* Ra₆SrZr(BO₃)₆ (Cmmm, orthorhombic), point defect La_Ra: ML-HSE (remark: further charges may be stable) transition level below conduction band (+1/0) 0.82 eV
* Y₃BeAlS₇ (P6₃, hexagonal), point defect Ga_Al: ML-HSE (remark: further charges may be stable) transition level below conduction band (+1/0) 3.09 eV
* Ag₃SbO₄ (Pmn2₁, orthorhombic), point defect La_Ag: ML-r2SCAN with HSE06 band edges (remark: further charges may be stable) transition level below conduction band (+1/0) 0.05 eV
* NaSr₆O₆F (R-3, rhombohedral), point defect Fe_Na: ML-r2SCAN with HSE06 band edges (remark: further charges may be stable) transition level below conduction band (+1/0) 1.24 eV
* Mg₂Si₂As₃P (C2, monoclinic), point defect Al_Mg: ML-r2SCAN with HSE06 band edges (remark: further charges may be stable) transition level below conduction band (+1/0) 0.03 eV
* Zn2TeS (I-42d), S on Zn's site: ML-r2SCAN+rVV10 with HSE06 band edges (remark: further charges may be stable) transition level below conduction band (+1/0) 2.22 eV
* CdZnSi₂P₄ (I-4, tetragonal), point defect In_Cd: ML-DD-RSH-CAM (remark: further charges may be stable) transition level below conduction band (+1/0) 0.03 eV
* TeO₂ (C2/m, monoclinic), point defect Oᵢ: ML-DD-RSH-CAM (remark: further charges may be stable) transition level below conduction band (+1/0) 3.34 eV